Surrogate-model predictions

formula  space group  case  method  result
alpha-alumina  -  Fe substitutional on Al next to a F substitutional on O  ML-estimated HSE06  binding energy of the complex (F_O^{-} + Fe_Al^{2-} -> (F_O–Fe_Al)^{3-}, positive = bound) 1.35 eV
4H-SiC  P63mc  Be on Si's site next to interstitial Fe  ML-HSE06  binding energy of the complex (neutral defects, positive = bound) 4.33 eV
beta-silicon nitride  -  Sn substitutional on Si next to a C substitutional on Si  surrogate HSE06  binding energy of the complex (neutral defects, positive = bound) 0.45 eV
wurtzite GaN  P63mc  C on N's site next to Y on Ga's site  estimated HSE06  binding energy of the complex (Fermi energy at mid-gap, positive = bound) -0.43 eV
gallium phosphide  -  K interstitial next to a N substitutional on P  surrogate HSE06  binding energy of the complex (neutral defects, positive = bound) 0.03 eV
IGZO  No. 10  vacancy on the O sublattice next to a Sc substitutional on Ga, ordered alloy  ML-predicted HSE06  binding energy of the complex (neutral defects, positive = bound) -0.16 eV
Cu2O  Pn-3m  Ba on Cu's site next to Mg on Cu's site  ML-predicted HSE06  binding energy of the complex (neutral defects, positive = bound) -0.61 eV
bixbyite indium oxide  No. 206  K substitutional on In next to a F substitutional on O  estimated HSE06  binding energy of the complex (F_O^{+} + K_In^{-} -> (F_O–K_In)^{0}, positive = bound) 1.14 eV
monoclinic HfO2  P21/c  Sc on Hf's site next to interstitial N  ML-predicted HSE06  binding energy of the complex (Fermi energy at mid-gap, positive = bound) 0.01 eV
quartz (silica)  No. 154  interstitial O next to an Al substitutional on Si  surrogate HSE06  binding energy of the complex (Fermi energy at mid-gap, positive = bound) 0.21 eV
cubic boron nitride  -  Fe interstitial next to a vacancy on the N sublattice  ML-HSE06  binding energy of the complex (Fermi energy at mid-gap, positive = bound) 1.82 eV
silicon  -  substitutional Hf dopant next to a substitutional Al dopant  ML-estimated HSE06  binding energy of the complex (neutral defects, positive = bound) 0.38 eV